Estimated by a model fitted to DFT

{"formula": "wurtzite ZnO", "case": "Nb at a Zn site beside Ca at a Zn site", "xc": "ML-predicted HSE06", "fixed-charge binding energy (q = +3) [eV]": 0.14}
{"formula": "crystalline InGaZnO4, with Ga and Zn ordered in rows", "case": "nearest-neighbour pair of Fe on the Ga sublattice and one Cd atom in place of a host Zn atom", "xc": "surrogate HSE06", "fixed-charge binding energy for Cd_Zn(0) + Fe_Ga(0) → Cd_Zn–Fe_Ga(0) [eV]": 0.03}